{"compound": "LiTlBaMgCrO4(PO4)2", "space_group": "P-3, No. 147", "method": "ML-r²SCAN+rVV10", "predicted energy gap [eV]": 2.44}
{"compound": "Y2MgAs2S", "space_group": "P4/nmm", "method": "ML-r²SCAN+rVV10", "predicted energy gap [eV]": 0.00}
{"compound": "NaBaSbS3", "space_group": "P2_1/c, No. 14", "method": "ML-r²SCAN+rVV10", "predicted energy gap [eV]": 2.22}
{"compound": "LiAl2AsS2", "space_group": "P-1, No. 2", "method": "ML-r2SCAN", "predicted energy gap [eV]": 2.67}
{"compound": "Fr2TlInCl6", "space_group": "Fm-3m, No. 225", "method": "ML-r²SCAN+rVV10", "predicted energy gap [eV]": 2.85}
{"compound": "Nb2Si3Sb", "space_group": "P4mm", "method": "ML-r2SCAN", "predicted energy gap [eV]": 0.00}
{"compound": "Rb2NiI3O12", "space_group": "C2/m, No. 12", "method": "ML-r²SCAN+U", "predicted energy gap [eV]": 0.42}
{"compound": "K12Sn12TeS29", "space_group": "P2/m", "method": "ML-r²SCANh", "predicted energy gap [eV]": 1.92}
{"compound": "LaCN2", "space_group": "P4mm", "method": "ML-PBEsol", "predicted energy gap [eV]": 0.00}
{"compound": "Ta8Ge2RhAuS18", "space_group": "P-1, No. 2", "method": "ML-r2SCAN", "predicted energy gap [eV]": 0.00}
{"compound": "ordered CaMg0.5Zn0.5", "space_group": "Cmcm, No. 63", "method": "ML-r2SCAN", "predicted energy gap [eV]": 0.00}
{"compound": "barium disulfate (BaS2O7)", "space_group": "R-3m, No. 166", "method": "ML-r2SCAN", "predicted energy gap [eV]": 6.01}
{"compound": "Pd5ZnP", "space_group": "P4/mmm, No. 123", "method": "ML-r2SCAN", "predicted energy gap [eV]": 0.00}
{"compound": "LuMgMnAgTe4", "space_group": "I-42m, No. 121", "method": "ML-r²SCAN+rVV10", "predicted energy gap [eV]": 1.68}
{"compound": "La4Zr3B2As4N4", "space_group": "R3m, No. 160", "method": "ML-PBEsol", "predicted energy gap [eV]": 0.00}
{"compound": "MgNi6Si4", "space_group": "R-3m, No. 166", "method": "ML-r2SCAN", "predicted energy gap [eV]": 0.00}
{"compound": "ordered Ba0.5Sr0.5Ag5", "space_group": "Pmmm, No. 47", "method": "ML-r2SCAN", "predicted energy gap [eV]": 0.00}
{"compound": "BaCaSi", "space_group": "P-62m, No. 189", "method": "ML-r2SCAN", "predicted energy gap [eV]": 0.06}
{"compound": "Sc12TiCu3", "space_group": "P4/mmm, No. 123", "method": "ML-r2SCAN", "predicted energy gap [eV]": 0.00}
{"compound": "CdHgTe2", "space_group": "Cc", "method": "ML-r²SCAN+rVV10", "predicted energy gap [eV]": 0.33}
{"compound": "TcNiSi2", "space_group": "Ibam", "method": "ML-r2SCAN", "predicted energy gap [eV]": 0.00}
{"compound": "La2ScCrNi2", "space_group": "Ibam, No. 72", "method": "ML-r2SCAN", "predicted energy gap [eV]": 0.00}
{"compound": "La2Y2Ge3", "space_group": "C2/m, No. 12", "method": "ML-r²SCAN+rVV10", "predicted energy gap [eV]": 0.00}
{"compound": "Na4CoMn3O8", "space_group": "Cmmm, No. 65", "method": "ML-r²SCAN+U", "predicted energy gap [eV]": 1.03}
{"compound": "BaBiPd8Pt2", "space_group": "Pmma, No. 51", "method": "ML-r2SCAN", "predicted energy gap [eV]": 0.00}
{"compound": "Mn3Fe12Co2Ag3Te4", "space_group": "P-62m", "method": "ML-r2SCAN", "predicted energy gap [eV]": 0.00}
{"compound": "MnNbPuO6", "space_group": "P4_2nm, No. 102", "method": "ML-r²SCAN+U", "predicted energy gap [eV]": 0.88}
{"compound": "Zr6CN", "space_group": "P-31c, No. 163", "method": "ML-LDA", "predicted energy gap [eV]": 0.00}
{"compound": "Na6UTi2N6", "space_group": "P-31m, No. 162", "method": "ML-r2SCAN", "predicted energy gap [eV]": 0.00}
{"compound": "Ba4IrTi3O12", "space_group": "I4/mmm, No. 139", "method": "ML-r²SCAN+U", "predicted energy gap [eV]": 0.07}
{"compound": "AuTiGa2", "space_group": "P4/mmm, No. 123", "method": "ML-r2SCAN", "predicted energy gap [eV]": 0.00}
{"compound": "Ru2Br5Cl", "space_group": "Amm2", "method": "ML-r²SCAN+rVV10", "predicted energy gap [eV]": 0.11}